# Machine-learning estimates for real and hypothetical materials

Formula; Method; Remark; Result
Ba0.5Ca0.5Sn0.5Ti0.5O3/La0.5Y0.5ScO3 heterojunction, (001) orientation, at the in-plane lattice constant of AgTaO3; an ML model of a dielectric-dependent hybrid+SOC; this method failed a lab check; E_v(Ba0.5Ca0.5Sn0.5Ti0.5O3) - E_v(La0.5Y0.5ScO3) -0.51 eV
β-(In0.25Ga0.75)2O3/β-(Al0.125Ga0.875)2O3 heterojunction, (−201) orientation, at the in-plane lattice constant of β-Al0.75Ga1.25O3; an ML model of a dielectric-dependent hybrid+SOC; this method failed a lab check; E_v(β-In0.5Ga1.5O3) - E_v(β-Al0.25Ga1.75O3) 0.39 eV
BiGaO3/Ba0.5Sr0.5TiO3 heterojunction, (001) orientation, at the in-plane lattice constant of PbZr0.5Ge0.5O3; an ML model of a dielectric-dependent hybrid+SOC; this method failed a lab check; E_v(BiGaO3) - E_v(Ba0.5Sr0.5TiO3) 0.55 eV
β-AlGaO3/β-Al1.5In0.5O3 on β-Al0.25In0.5Ga1.25O3(010); an ML model of a dielectric-dependent hybrid+SOC; this method failed a lab check; E_v(β-AlGaO3) - E_v(β-Al1.5In0.5O3) 0.27 eV
β-Al0.75In0.25GaO3/β-Al1.25In0.25Ga0.5O3 heterojunction, (−201) orientation, at the in-plane lattice constant of β-Al0.5Ga1.5O3; an ML model of a dielectric-dependent hybrid+SOC; this method failed a lab check; E_v(β-Al0.75In0.25GaO3) - E_v(β-Al1.25In0.25Ga0.5O3) 0.18 eV
BaTi0.5Ge0.5O3/PbTiO3 heterojunction, (001) orientation, at the in-plane lattice constant of SrTiO3; an ML model of a dielectric-dependent hybrid+SOC; this method failed a lab check; E_v(BaTi0.5Ge0.5O3) - E_v(PbTiO3) -1.15 eV
BiAl0.75Sc0.25O3/LaAlO3 heterojunction, (001) orientation, at the in-plane lattice constant of PbTiO3; an ML model of a dielectric-dependent hybrid+SOC; this method failed a lab check; E_v(BiAl0.75Sc0.25O3) - E_v(LaAlO3) 0.73 eV
BaTiO3/La0.5Bi0.5ScO3 heterojunction, (001) orientation, at the in-plane lattice constant of Ba0.5Ca0.5Zr0.5Hf0.5O3; an ML model of a dielectric-dependent hybrid+SOC; this method failed a lab check; E_v(BaTiO3) - E_v(La0.5Bi0.5ScO3) -0.36 eV
Ba0.5Ca0.5Hf0.25Sn0.75O3/PbTiO3 heterojunction, (001) orientation, at the in-plane lattice constant of PbHf0.25Ti0.75O3; an ML model of a dielectric-dependent hybrid+SOC; this method failed a lab check; E_v(Ba0.5Ca0.5Hf0.25Sn0.75O3) - E_v(PbTiO3) -1.81 eV
β-AlIn0.5Ga0.5O3/β-Al0.5In0.25Ga1.25O3 heterojunction, (−201) orientation, at the in-plane lattice constant of β-Ga2O3; an ML model of a dielectric-dependent hybrid+SOC; this method failed a lab check; E_v(β-AlIn0.5Ga0.5O3) - E_v(β-Al0.5In0.25Ga1.25O3) 0.08 eV
LaAl0.5Lu0.5O3/Ba0.5Sr0.5HfO3 heterojunction, (001) orientation, at the in-plane lattice constant of PbHf0.75Ti0.25O3; an ML model of a dielectric-dependent hybrid+SOC; this method failed a lab check; E_v(LaAl0.5Lu0.5O3) - E_v(Ba0.5Sr0.5HfO3) 0.70 eV
CaZrO3/SrSn0.75Ti0.25O3 on KTaO3(001); an ML model of a dielectric-dependent hybrid+SOC; this method failed a lab check; E_v(CaZrO3) - E_v(SrSn0.75Ti0.25O3) 0.00 eV
β-Al0.25In0.25Ga1.5O3/β-(Al0.625Ga0.375)2O3 heterojunction, (010) orientation, at the in-plane lattice constant of β-Al1.25In0.5Ga0.25O3; an ML model of a dielectric-dependent hybrid+SOC; this method failed a lab check; E_v(β-Al0.25In0.25Ga1.5O3) - E_v(β-Al1.25Ga0.75O3) 0.08 eV
K0.5Na0.5Nb0.75Sb0.25O3/KNb0.5Sb0.5O3 heterojunction, (001) orientation, at the in-plane lattice constant of LaScO3; an ML model of a dielectric-dependent hybrid+SOC; this method failed a lab check; E_v(K0.5Na0.5Nb0.75Sb0.25O3) - E_v(KNb0.5Sb0.5O3) 0.20 eV
La0.5Y0.5Al0.75In0.25O3/Ba0.5Pb0.5SnO3 heterojunction, (001) orientation, at the in-plane lattice constant of Ba0.5Ca0.5Zr0.75Ti0.25O3; an ML model of a dielectric-dependent hybrid+SOC; this method failed a lab check; E_v(La0.5Y0.5Al0.75In0.25O3) - E_v(Ba0.5Pb0.5SnO3) -0.14 eV
Ba0.5Pb0.5HfO3/PbSnO3 on KTaO3(001); an ML model of a dielectric-dependent hybrid+SOC; this method failed a lab check; E_v(Ba0.5Pb0.5HfO3) - E_v(PbSnO3) 0.10 eV
BaHf0.75Ti0.25O3/Ba0.5Sr0.5ZrO3 on PbSnO3(001); an ML model of a dielectric-dependent hybrid+SOC; this method failed a lab check; E_v(BaHf0.75Ti0.25O3) - E_v(Ba0.5Sr0.5ZrO3) 0.22 eV
Sr0.5Pb0.5SnO3/SrSn0.5Ti0.5O3 on PbSnO3(001); an ML model of a dielectric-dependent hybrid+SOC; this method failed a lab check; E_v(Sr0.5Pb0.5SnO3) - E_v(SrSn0.5Ti0.5O3) 0.70 eV
SrTiO3/Ba0.5Pb0.5TiO3 heterojunction, (001) orientation, at the in-plane lattice constant of SrSn0.5Ti0.5O3; an ML model of a dielectric-dependent hybrid+SOC; this method failed a lab check; E_v(SrTiO3) - E_v(Ba0.5Pb0.5TiO3) -0.63 eV
Sr0.5Ca0.5TiO3/PbSn0.5Ti0.5O3 heterojunction, (001) orientation, at the in-plane lattice constant of KTaO3; an ML model of a dielectric-dependent hybrid+SOC; this method failed a lab check; E_v(Sr0.5Ca0.5TiO3) - E_v(PbSn0.5Ti0.5O3) -0.69 eV
LaScO3/KTaO3 heterojunction, (001) orientation, at the in-plane lattice constant of NdScO3; an ML model of a dielectric-dependent hybrid+SOC; this method failed a lab check; E_v(LaScO3) - E_v(KTaO3) 0.00 eV
La0.5Y0.5ScO3/PbTiO3 heterojunction, (001) orientation, at the in-plane lattice constant of La0.5Y0.5ScO3; an ML model of a dielectric-dependent hybrid+SOC; this method failed a lab check; E_v(La0.5Y0.5ScO3) - E_v(PbTiO3) -1.17 eV
Sr0.5Ca0.5Zr0.25Ti0.75O3/CaSn0.5Ge0.5O3 heterojunction, (001) orientation, at the in-plane lattice constant of GdScO3; an ML model of a dielectric-dependent hybrid+SOC; this method failed a lab check; E_v(Sr0.5Ca0.5Zr0.25Ti0.75O3) - E_v(CaSn0.5Ge0.5O3) 0.52 eV
AgSbO3/Y0.5Bi0.5ScO3 heterojunction, (001) orientation, at the in-plane lattice constant of CaTiO3; an ML model of a dielectric-dependent hybrid+SOC; this method failed a lab check; E_v(AgSbO3) - E_v(Y0.5Bi0.5ScO3) -0.47 eV